Neural-network predictions (not first-principles results)

* lutetium tellurate [#64]: ML-r2SCAN shifted to the HSE06 gap long-wavelength birefringence 0.045
* Mo₄In₂BaO₁₆ [#15]: ML-r2SCAN shifted to the HSE06 gap long-wavelength birefringence 0.029
* CeNa₄O₄ [#2]: ML-r2SCAN shifted to the HSE06 gap long-wavelength birefringence 0.061
* CoCuScBaO₅ [#99]: ML-r2SCAN+U shifted to the HSE06 gap long-wavelength birefringence 0.200
* LaCrO4(OH) [P1]: ML-r2SCAN shifted to the HSE06 gap long-wavelength birefringence 0.065
* Ta₂La₄BaCs₂O₁₆ [#12]: ML-r2SCAN shifted to the HSE06 gap long-wavelength birefringence 0.054
* BiNiSbO6 [P42nm]: ML-r2SCAN+U shifted to the HSE06 gap long-wavelength birefringence 0.123
* C₁₀H₇PoI₂O₂ [#2]: ML-r2SCAN+rVV10 shifted to the HSE06 gap long-wavelength birefringence 0.66
* F₁₃Cs₁₃NO₂ [#4]: ML-r2SCAN+rVV10 shifted to the HSE06 gap long-wavelength birefringence 0.0194
* HfZn₈Ag₁₆Si₇O₃₂ [#1]: ML-r2SCAN shifted to the HSE06 gap long-wavelength birefringence 0.0207
* Na2SnP2 [Ibam]: ML-r2SCAN shifted to the HSE06 gap long-wavelength birefringence 0.32
* FeMn₃O₄ [#12]: ML-r2SCAN+U shifted to the HSE06 gap long-wavelength birefringence 0.051
* Sr3SiAs4 [Pnma]: ML-r2SCAN+rVV10 shifted to the HSE06 gap long-wavelength birefringence 0.39
* Si₃H₁₆Sb₂N₂O₈ [#15]: ML-r2SCAN+rVV10 shifted to the HSE06 gap long-wavelength birefringence 0.050
* Rb2Pb2Sn2O7 [P-3m1]: ML-r2SCAN shifted to the HSE06 gap + spin-orbit coupling long-wavelength birefringence 0.064
* IrZn₂Na₃O₆ [#12]: ML-r2SCAN shifted to the HSE06 gap long-wavelength birefringence 0.89
* I₂ZnZrO₆ [#146]: ML-r2SCAN shifted to the HSE06 gap long-wavelength birefringence 0.155
* Bi₃Sn₂Ag₃HfSrS₁₃ [#36]: ML-r2SCAN+rVV10 shifted to the HSE06 gap long-wavelength birefringence 0.118
* Cu₃In₂P₄O₁₆ [#14]: ML-r2SCAN shifted to the HSE06 gap long-wavelength birefringence 0.065
* tetraarsenic triselenide [#62]: ML-r2SCAN+rVV10 shifted to the HSE06 gap long-wavelength birefringence 0.195
* AlIn₂AsP₂ [#5]: ML-r2SCAN+rVV10 shifted to the HSE06 gap long-wavelength birefringence 0.0150
* Sr₄SbCl₅ [#1]: ML-r2SCAN+rVV10 shifted to the HSE06 gap long-wavelength birefringence 0.080
* KBiGeS3 [P3m1]: ML-r2SCAN+rVV10 shifted to the HSE06 gap long-wavelength birefringence 0.35
* C₅H₄N₄O [#14]: ML-r2SCAN+rVV10 shifted to the HSE06 gap long-wavelength birefringence 0.49
* AcTi2V5PtO20 [P1]: ML-r2SCAN+U shifted to the HSE06 gap long-wavelength birefringence 0.052
* monocalcium aluminate [#63]: ML-r2SCAN shifted to the HSE06 gap long-wavelength birefringence 0.0176
* TiCe₄O₁₀ [#87]: ML-r2SCAN shifted to the HSE06 gap long-wavelength birefringence 0.0138
* ZrLaN₂I [#11]: ML-r2SCAN+rVV10 shifted to the HSE06 gap long-wavelength birefringence 0.149
* Nd6CuW2O13Cl5 [P-1]: ML-r2SCAN+rVV10 shifted to the HSE06 gap long-wavelength birefringence 0.072
* Ni₂AgN₆ [#2]: ML-r2SCAN+U shifted to the HSE06 gap long-wavelength birefringence 1.25
* C₁₁H₂₀Br₂GeN₂ [#9]: ML-r2SCAN+rVV10 shifted to the HSE06 gap long-wavelength birefringence 0.099
* ScYBa₂O₅ [#194]: ML-r2SCAN shifted to the HSE06 gap long-wavelength birefringence 0.029